Estimates from a network trained on simulations for real and hypothetical materials (not simulated directly):

Q: What does an ML model of the study of adsorption in HSE06+D4 (starting from r2SCAN's structures) give for the (101) surface of Ba$_{7}$Se$_{10}$ in P$\bar{1}$?
A: The ΔE$_{ads}$(CO) at the HSE06-D4 level is -0.48 eV.

Q: What does an ML model of the study of adsorption in HSE06 (starting from r2SCAN's structures) give for the (010) surface of Ba$_{6}$Ni$_{2}$GeRh$_{3}$ in Cc?
A: The H$_{2}$O adsorption energy (HSE06) is -0.68 eV.

Q: What does ML-r²SCAN give for the (110) surface of OsSc$_{3}$Si$_{2}$ in Pbcn?
A: The ΔE_F* (r2SCAN) is -2.83 eV.

Task: estimate the ML-RPBE result for the (311) surface of MnPt$_{2}$ in Cmmm.
Answer: ΔE_H (RPBE) -0.38 eV

Q: What does ML-r²SCAN give for the (11$\bar{2}$3) surface of Zr$_{3}$N$_{2}$ in R$\bar{3}$c?
A: The ΔE_S* (r2SCAN) is -3.83 eV.

Task: estimate the ML-RPBE result for the (201) surface of Mn2B5Ga in Pbam.
Answer: CO adsorption energy (RPBE) -1.00 eV

Task: estimate the ML model of the study of adsorption in HSE06+D4 (starting from r2SCAN's structures) result for the (101) surface of Zr$_{2}$TiAu$_{4}$ in I4/mmm.
Answer: ΔE_S* (HSE06+D4) -2.83 eV

Task: estimate the ML-RPBE result for the (0001) surface of CaY$_{2}$HfSe$_{6}$ in R3.
Answer: ΔE_H (RPBE) 1.34 eV

Task: estimate the ML model of the study of adsorption in HSE06 (starting from r2SCAN+rVV10's structures) result for the (001) surface of CaZn$_{3}$Sb$_{2}$N$_{6}$ in P2$_{1}$.
Answer: HSE06-calculated sulfur adsorption energy ΔE_S -0.22 eV

Task: estimate the ML-BEEF-vdW, on RPBE's structures result for the (110) surface of Cu$_{21}$Ag$_{2}$Sb$_{8}$Se$_{28}$S$_{3}$ in P$\bar{4}$3m.
Answer: BEEF-vdW-computed energy of adsorption for CO -0.53 eV

Task: estimate the ML model of the study of adsorption in HSE06+D4 (starting from r2SCAN+rVV10's structures) result for the (001) surface of Mo$_{2}$V in I4/mcm.
Answer: ΔE_S* (HSE06+D4) -3.63 eV

Q: What does an ML model of the study of adsorption in HSE06 (starting from r2SCAN's structures) give for the (11$\bar{2}$1) surface of Ir$_{2}$B in P$\bar{6}$2m?
A: The HSE06-calculated sulfur adsorption energy ΔE_S is -1.98 eV.

Q: What does an ML model of the study of adsorption in HSE06 (starting from r2SCAN's structures) give for the (110) surface of SrHf$_{44}$B$_{90}$ in Cmmm?
A: The CO adsorption energy (HSE06) is -2.16 eV.

Q: What does ML-RPBE give for the (001) surface of La3Ce2P2Ru3N7 in P4/nmm?
A: The OH adsorption energy (RPBE) is -0.94 eV.

Q: What does ML-RPBE give for the (011) surface of Y3AsTe3 in P21/m?
A: The ΔE_H (RPBE) is 0.59 eV.

Q: What does an ML model of the study of adsorption in HSE06 (starting from r2SCAN+rVV10's structures) give for the (21$\bar{3}$0) surface of Mn$_{5}$Ge$_{3}$ in P6$_{3}$/mcm?
A: The HSE06-calculated oxygen adsorption energy ΔE_O is -0.49 eV.

Task: estimate the ML-r²SCAN result for the (110) surface of MgNi$_{2}$Ga in Fm$\bar{3}$m.
Answer: ΔE_N* (r2SCAN) -0.46 eV

Q: What does ML-r²SCAN give for the (100) surface of CoNiSi2 in P21?
A: The r²SCAN adsorption energy of CH$_{3}$ is 0.43 eV.

Task: estimate the ML-r²SCAN result for the (012) surface of Ti$_{12}$Zn$_{9}$Ge$_{2}$P in P2$_{1}$/m.
Answer: ΔE_N* (r2SCAN) -2.96 eV

Q: What does ML-r²SCAN give for the (110) surface of EuNi$_{2}$Cu$_{2}$In in Cmmm?
A: The r²SCAN adsorption energy of CH$_{3}$ is 0.20 eV.

Task: estimate the ML-RPBE result for the (11$\bar{2}$0) surface of MnZrO$_{3}$ in R$\bar{3}$.
Answer: ΔE_O (RPBE) 0.68 eV

Task: estimate the ML-RPBE result for the (010) surface of Zr$_{2}$HfC$_{3}$ in Cmmm.
Answer: ΔE_H (RPBE) -0.54 eV

Q: What does ML-RPBE give for the (010) surface of Lu5Pb3Ge in Cmc21?
A: The ΔE_N (RPBE) is -1.76 eV.

Q: What does ML-RPBE give for the (10$\bar{1}$8) surface of Ta$_{2}$AuP$_{2}$ in P6$_{3}$/mmc?
A: The ΔE_H (RPBE) is -0.43 eV.